NbHf2SnC in P4/mmm, No. 123; ML-DFT (r2SCAN); plasma frequency 4.00 eV
Y3Zr4Ti2In3Au12 in P-4m2, No. 115; ML-DFT (r2SCAN); plasma frequency 3.25 eV
YRh3In4 in P321, No. 150; ML-DFT (r2SCAN); plasma frequency 3.06 eV
VCrRu6 in P-6m2, No. 187; ML-DFT (r2SCAN); plasma frequency 4.77 eV
Sr2AgTl in P21/m, No. 11; ML-DFT (r2SCAN); plasma frequency 2.30 eV
NbGaFe2Ni7Rh in Cm, No. 8; ML-DFT (r2SCAN); plasma frequency 2.74 eV
AuRhPt in C2/m; ML-DFT (r2SCAN); plasma frequency 5.09 eV
Eu2In12PtAu3 in Cmcm, No. 63; ML-DFT (r2SCAN); plasma frequency 3.58 eV
ErMn3Ge6Os3 in P4/nmm; ML-DFT (r2SCAN); plasma frequency 1.99 eV
FePdRu5 in P4/nmm, No. 129; ML-DFT (r2SCAN); plasma frequency 4.57 eV
SrCr2Pt2 in I4/mmm; ML-DFT (r2SCAN); plasma frequency 2.75 eV
Nb2VCo11Pt4 in Ama2, No. 40; ML-DFT (r2SCAN); plasma frequency 2.66 eV
ScZn4Ga2 in Cmmm; ML-DFT (r2SCAN); plasma frequency 5.90 eV
LaAu4Zn2 in I4/mmm, No. 139; ML-DFT (r2SCAN); plasma frequency 5.12 eV
Se5Ca6Al in Immm; ML-DFT (r2SCAN); plasma frequency 2.24 eV
LaRu6As4 in P-6m2, No. 187; ML-DFT (r2SCAN); plasma frequency 2.98 eV